A fitted model's guesses for possibly hypothetical materials

SrMnIrO6 [P312] / ML-r2SCAN+U and HSE06 / energy harvesting figure of merit in the optimum orientation 0.65 GPa
LaYb₃Sc₄O₁₂ [Pm] / ML-r2SCAN / energy harvesting figure of merit in the optimum orientation 0.60 GPa